# ML estimates for real and hypothetical materials (not first-principles results)

| Compound | Space group | System | Theory | Remark | Result |
|---|---|---|---|---|---|
| AuCsO | I4/mmm, no. 139 | at 300 K | ML-DFT (r2SCAN) | - | phonon thermal conductivity 1.46 W m-1 K-1 |
| ordered In₁.₇₅Ga₀.₂₅Se₃ | Cmc2₁, no. 36 | - | ML-r2SCAN+rVV10 | - | predicted dE_g^dir/d ln V -0.56 eV |
| FeNi₄Si₃Y₂ | P4̄m2, no. 115 | - | ML-DFT (r2SCAN) | - | logarithmic derivative of the magnetic moment with respect to volume 0.78 |
| ordered Cd₀.₅Zn₀.₅Se | Pmn2₁, no. 31 | H interstitial, in the growth that favours it most | ML-r2SCAN+rVV10 with HSE06 band edges | further charges may be stable | ΔE_f(q = +1) with the Fermi energy at the VBM 0.73 eV |
| Ge₈Pt₈ScY₇ | F4̄3m, no. 216 | neutral vacancy on the Y sublattice | ML-DFT (r2SCAN) | - | net magnetic moment of the vacancy supercell relative to the pristine supercell 0.004 μB |
| Ca3Cu3(AsO4)4 | P21/c | - | ML-DFT (r2SCAN) | - | C12 51 GPa |
| ordered Sr₀.₅Ca₀.₅AgIn | P3̄m1, no. 164 | - | ML-DFT (r2SCAN) | probably metallic, and in good metals electrons carry most of the heat | lower limit of lattice thermal conductivity 0.430 W m-1 K-1 |
| O₆PdSrTe | P312, no. 149 | - | ML-DFT (r2SCAN) | - | DOS effective mass m*_DOS (holes) 9.6 m_0 |
| Ba₂S₂Se₂Ti | I4/mmm, no. 139 | - | ML-r2SCAN+rVV10 | - | longitudinal sound velocity v_L 4.53 km s⁻¹ |
| C22H28At2N4O2PtSe2 | P-1 | - | ML-r2SCAN with spin–orbit coupling | - | r2SCAN band gap with spin-orbit coupling 1.84 eV |
| Bi₂₅GaS₃₉ | P1, no. 1 | substitutional Br impurity at the S site, in the growth that favours it most | ML-r2SCAN with HSE06 band edges | further charges may be stable | ΔE_f(q = +1) with the Fermi energy at the VBM -0.85 eV |
| Ca₃Zn₂ | P4₂/mnm, no. 136 | - | ML-DFT (r2SCAN) | - | magnetization M 0.002 Bohr magnetons per atom |